Machine-learning estimates, not calculations

Task: estimate the ML-predicted HSE06 hybrid DFT result for Na at the Al position adjacent to N at the O position in rhombohedral lanthanum aluminate (space group R-3c, rhombohedral).
Answer: binding energy (positive if they attract) (N_O(-1) + Na_Al(-2) → N_O–Na_Al(-3)) -0.71 eV

Task: estimate the ML-predicted HSE06 hybrid DFT result for a vanadium interstitial defect adjacent to As at the O position in monoclinic hafnium oxide (space group P2_1/c, monoclinic).
Answer: binding energy (positive if they attract) (Fermi level at the conduction band's bottom) 0.34 eV

Q: What does ML-predicted r2SCAN meta-GGA give for interstitial W diffusion in zinc-blende indium phosphide (space group F-43m, cubic) (q=0)?
A: The migration barrier is 1.11 eV.

Task: estimate the ML-predicted HSE06 hybrid DFT result for interstitial vanadium diffusion in bulk 2H-tungsten diselenide (space group P6_3/mmc, hexagonal) (q=+2).
Answer: migration barrier 1.48 eV